formula, space group, theory, interband part of Im ε(ω) at a photon energy of 1.25 eV
Ca2Pd5As2, P4/mmm, ML-r2SCAN, 28.5